Within ML-r²SCAN with hybrid band edges, the amorphous Si0.7Ti0.3O2/GaN insulator-semiconductor interface (remark: a learned potential made the glass; this method failed a lab check) is found to have an electron tunneling barrier of 2.10 eV.
Cd(0001) on BaF2(111) (fluorite structure) was studied in ML-r²SCAN+rVV10 with HSE06 band edges, where its n-SBH equals 3.18 eV.